formula & space group & system & functional & remark & result \\
\hline
AgLaO2 & I-42d, no. 122 & - & ML-r2SCAN meta-GGA & - & static dielectric constant ε0 15 \\
V3Fe3Si2 & R32 & (10-14) surface & an ML model of the study of adsorption in HSE06 (starting from r2SCAN's structures) & - & hybrid-DFT (HSE06) adsorption energy for *H -1.1 eV \\
Th2ReSe5O & C2/c & - & ML-r2SCAN+rVV10 & - & conduction-band effective mass 1.9 m0 \\
Mg2SeS & P3m1, no. 156 & F incorporated on the S sublattice, under the most favorable growth conditions for the defect & ML-r2SCAN with HSE06 band edges & further charges may be stable & ΔHf (EF = E_VBM + Eg/2) 0.7 eV \\
Pd8PtAu3 (012) surface & P-1, no. 2 & - & ML-r2SCAN meta-GGA & - & E_vac − EF 5.3 eV \\
amorphous SiO2 with a CdTa overlayer & - & - & ML-r2SCAN meta-GGA & a learned potential made the glass & work per unit area to separate the interface without relaxation 0.3 J/m2 \\
samarium oxide fluoride (SmOF) & R-3m, no. 166 & diffusion of interstitial F, ion charge: -1, path: the easiest & ML-r2SCAN on a learned potential's paths & - & activation energy for migration 0.9 eV \\
Hf2ReIr (011) surface & Amm2, no. 38 & - & ML-r2SCAN meta-GGA & - & E_vac − EF 3.9 eV \\
Na2HfGeSe4 & P2/m & (001) surface, from the bulk band edges & ML-HSE06 hybrid DFT & - & E_vac − E_VBM 3.1 eV \\
C2H8NO2V & Pmn21 & - & ML-r2SCAN+rVV10 & - & conduction-band effective mass 11 m0 \\
Zn4Mo7Se10S8 & P-3m1 & S and Se on each other's sites, charge: 0 & ML-r2SCAN+rVV10 & - & total energy change on exchanging the positions of two nearby atoms -0.1 eV \\
Zr2Fe2CoSi (001) surface & Pmma, no. 51 & - & ML-r2SCAN meta-GGA & - & E_vac − EF 3.5 eV \\
Ba3YB9O18 & P63/m, no. 176 & - & ML-r2SCAN meta-GGA & - & mh* 5 m0 \\
a-W-Nb-Ta-Pb-O (cation ratio W:Nb:Ta:Pb = 38:29:24:9) & - & - & ML-r2SCAN+rVV10 & a learned potential made the glass & Young's modulus 46 GPa \\
Sr0.5Ba0.5ZrO3/PbSnO3, pseudomorphic on Sr0.5Pb0.5Hf0.5Sn0.5O3(001) & - & - & an ML model of a dielectric-dependent hybrid with spin–orbit coupling & this method failed a lab check & conduction band step from Ba0.5Sr0.5ZrO3 to PbSnO3 -1.6 eV \\
Cs4AuBr7 & C2/m, no. 12 & - & ML-r2SCAN+rVV10 & - & estimated band-gap energy 1.0 eV \\
V12AuGe3 & Pmmm, no. 47 & - & ML-r2SCAN meta-GGA & - & estimated band-gap energy 0.0 eV \\
monolayer ZrSe3 on a Ru(11-20) electrode & - & - & ML-r2SCAN+rVV10 & - & energy per unit area to separate the interface into unrelaxed slabs 3.9 J/m2 \\
BaLaInSe4 (101) surface & P21/m, no. 11 & - & an ML model of the study of adsorption in HSE06 (starting from r2SCAN's structures) & - & hybrid-DFT (HSE06) adsorption energy for *H 0.8 eV \\
Y4Ta2Cu2Te3Pb & Imm2 & - & ML-r2SCAN+rVV10 & - & intraband plasma frequency 2.3 eV \\
HfZr3V8 & R3m, no. 160 & neutral missing vanadium atom, at the V-rich extreme & ML-r2SCAN meta-GGA & - & defect formation energy 1.9 eV \\
amorphous silicon-tellurium-sulfur (28 at.% Si, 32 at.% Te and 40 at.% S) & - & - & ML-r2SCAN+rVV10 & a learned potential made the glass & formation energy relative to the pure elements -0.4 eV atom⁻¹ \\
I4/mcm W5Si3(110)/P-43m Cu3TaS4(100) interface & - & - & ML-r2SCAN+rVV10 & this method failed a lab check & work per unit area to separate the interface into two free surfaces 1.6 J/m2 \\
interface between Fe(110) and MoC(10−11) & - & - & ML-r2SCAN+rVV10 & this method failed a lab check & reversible work per unit area to separate the interface into two free surfaces 4.2 J/m2 \\
amorphous arsenic-tellurium-selenium (44 at.% As, 40 at.% Te and 16 at.% Se) & - & - & ML-r2SCAN with HSE06's shift & a learned potential made the glass; this method failed a lab check & estimated Tauc gap 0.8 eV \\
Mg18Hg17BeS36 & P21, no. 4 & missing Mg atom & ML-HSE06 hybrid DFT & further charges may be stable & acceptor level (0/-) above Ev 1.1 eV \\
Zr4CoNi & I422, no. 97 & - & ML-r2SCAN meta-GGA & - & modulus of rigidity (G) 22 GPa \\
MoIr3/AlSb(001) contact & - & - & ML-r2SCAN meta-GGA & - & interfacial energy σ 0.6 J/m2 \\
a-Al29.8Sr7.9Si3.7O55.7N2.9 & - & - & ML-r2SCAN+rVV10 & a learned potential made the glass & Young's modulus 108 GPa \\
amorphous ZrO2 with a RuV overlayer & - & - & ML-r2SCAN meta-GGA & a learned potential made the glass; this method failed a lab check & effective work function of the metal on the dielectric 4.1 eV \\
Sc2FeAlO6 (10-14) surface & R-3, no. 148 & - & ML-r2SCAN+U & - & E_vac − E_VBM 6.4 eV \\
Ca5Si3/GaN(10-10) contact & - & - & ML-r2SCAN with HSE06 band edges & this method failed a lab check & Schottky barrier to the conduction band 1.0 eV \\